Properties predicted by machine learning for known or invented materials (not simulated directly)

ML-r²SCAN run on Ba3PS (space group P3m1), (10-10)-oriented surface finished: DFT-r2SCAN OOH adsorption energy = 1.32 eV
ML-r2SCAN+rVV10 run on KHgF3(110) on an orthorhombic BaTiO3(100) substrate (remark: this method failed a lab check) finished: W_sep = 1.44 J m⁻²
ML-r2SCAN+rVV10 run on Ca3TeS2 (space group P-3m1), at a temperature of 300 K finished: phonon thermal conductivity of the isotopically pure crystal = 6.2 W/m·K
ML-r²SCAN run on LaMo2SbO9 (space group C2/c) finished: bulk modulus = 40.3 GPa
ML-r2SCAN+rVV10 run on Fe(110)/Ni2B(112) (remark: this method failed a lab check) finished: W_sep = 4.55 J m⁻²
ML-r²SCAN run on Ga3La2N4 (space group P-3m1), neutral nitrogen vacancy, N-rich finished: defect formation energy = 1.32 eV
ML-r2SCAN+rVV10 run on Hg5Fe2Se8 (space group I-4m2), neutral selenium vacancy, Se-rich finished: defect formation energy = 1.35 eV
ML-r²SCAN run on amorphous cobalt-zirconium-aluminum-silicon alloy (66 at.% Co, 18 at.% Zr, 9 at.% Al and 7 at.% Si) (remark: a learned potential made the glass) finished: formation energy per atom (E_form) = -0.16 eV atom⁻¹
ML-r²SCAN run on Ti5Mn (space group Cmmm) finished: estimated band gap = 0.00 eV
ML-r2SCAN+rVV10 with HSE06 band edges run on ZnGa2O4(111)/SrS(100) heterostructure finished: barrier height for holes going from ZnGa2O4 to SrS = -1.50 eV
ML-r²SCAN run on Ta3Pt (space group Cmcm) finished: estimated band gap = 0.00 eV
ML-r2SCAN+rVV10 run on Li3NbS4 (space group P-43m) finished: effective mass of holes = 2.24 m0
ML-r2SCAN+U run on BiNiAtO6 (space group P-31c) finished: ΔHf = -0.83 eV atom⁻¹
ML-r²SCAN run on Hf3V4P4 (space group Immm) finished: ΔHf = -1.06 eV atom⁻¹
ML-r²SCAN run on Ti2Si (space group P63/mmc) finished: ΔHf = -0.65 eV atom⁻¹
ML-r²SCAN run on La6TiGe2S14 (space group P3), (0001) surface finished: valence band maximum below the vacuum level = 3.93 eV